Rough figures, taken from calculations and perturbed at random.

Based on approximate HSE06 hybrid DFT, the energy at the top of the highest solute-atom jump for the Fe–vacancy pair moving on the Y sublattice in rhombohedral YOF (q=-3, unpaired electrons: 5) is estimated at about 2.41 eV.
Using approximate r2SCAN meta-GGA, we find that the energy at the top of the highest solute-atom jump for In migration by the vacancy mechanism in Ni (Fm-3m, fcc, on Ni's site, paired with a vacancy of Ni) is about 0.8 eV.
For the Ru–vacancy pair moving on the Ni sublattice in fluorite-type NiSi2 (remark: The final single points moved r2SCAN's barrier by +0.33 eV, so it depends on the k-points, or on which electronic state a run finds; In r2SCAN the search met a form with two or more host atoms on other elements' sites, 2.3 eV under the path's top; The r2SCAN search in 96 sites also met a path whose top is at only about 3.0 eV), the approximate r2SCAN meta-GGA energy at the top of the highest solute-atom jump is 4.1 eV.
The approximate HSE06 hybrid DFT functional places the energy at the top of the highest solute-atom jump for the S–vacancy pair moving on the O sublattice in MgO (q=+2) at about 1.62 eV.
For a system consisting of the Cl–vacancy pair moving on the Se sublattice in bulk 2H-WSe2 (q=+1), the approximate HSE06 hybrid DFT energy at the top of the highest solute-atom jump is about 3.01 eV.
The approximate r2SCAN meta-GGA value of the energy at the top of the highest solute-atom jump for the P–vacancy pair moving on the Ge sublattice in Ge (q=-1) (remark: At the lowest form or the saddle a carrier is only weakly bound, and spreads over much of the supercell) is about 1.09 eV.
The predicted energy at the top of the highest solute-atom jump for the F–vacancy pair moving on the O sublattice in rutile TiO2 (q=+3) (remark: The guest and the vacancy have formal charges of one sign, so they may repel, and be kept together only by the definition), using approximate r2SCAN meta-GGA, is 0.5 eV.
The approximate r2SCAN meta-GGA prediction for the energy at the top of the highest solute-atom jump of the B–vacancy pair moving on the In sublattice in InP (q=-3) is 2.3 eV.
Our approximate HSE06 hybrid DFT estimate of the energy at the top of the highest solute-atom jump for the C–vacancy pair moving on the O sublattice in corundum Al2O3 (q=0) is about 3.16 eV.
The approximate HSE06 hybrid DFT value of the energy at the top of the highest solute-atom jump for O migration by the vacancy mechanism in AlN (P63mc, wurtzite, on N's site, paired with a vacancy of N, charge +2) (remark: The guest and the vacancy have formal charges of one sign, so they may repel, and be kept together only by the definition) is 4.32 eV.
If you need the energy at the top of the highest solute-atom jump for the Re–vacancy pair moving on the Ta sublattice in rocksalt TaC (remark: The lowest form has the vacancy as far from the guest as the definition allows, so they may repel, and be kept together only by the definition), approximate r2SCAN meta-GGA gives 4.07 eV.
In this work, the energy at the top of the highest solute-atom jump for the Nb–vacancy pair moving on the Ru sublattice in Ru at the approximate r2SCAN meta-GGA level is about 0.8 eV.
Entry for the W–vacancy pair moving on the Hf sublattice in monoclinic HfO2 (q=-2) (remark: The r2SCAN search in the smaller supercell gave a path whose top lies 0.2 eV above this path's highest saddle in that same cell): approximate r2SCAN meta-GGA energy at the top of the highest solute-atom jump = about 3.12 eV.
In approximate r2SCAN meta-GGA, the energy at the top of the highest solute-atom jump associated with the Zr–vacancy pair moving on the Ti sublattice in TiN is 4.36 eV.
The table lists the approximate HSE06 hybrid DFT energy at the top of the highest solute-atom jump for the Sn–vacancy pair moving on the Ti sublattice in anatase TiO2 (q=-4) (remark: The r2SCAN search in 96 sites also met a path whose top is at only about 2.1 eV) as about 2.82 eV.
Result for the Fe–vacancy pair moving on the Sc sublattice in bixbyite Sc2O3 (q=-3, unpaired electrons: 5), approximate HSE06 hybrid DFT level, energy at the top of the highest solute-atom jump: about 2.6 eV.
